Estimates, from a fitted model

# ML-estimated lattice part of the thermal conductivity [W/(m K)]
SbTe | 0.79
Ca3GaSb3 | 1.29
La3ZrGa5 | 3.51
RuAl3 | 4.46
YCr2As2 | 6.0
CaCu1.35Ag0.62As2 (I4/mmm) | 1.33
La0.801Y0.089Fe4Sb12.02 (Im-3, cubic) | 1.41
EuHoNi14Pt2 | 5.1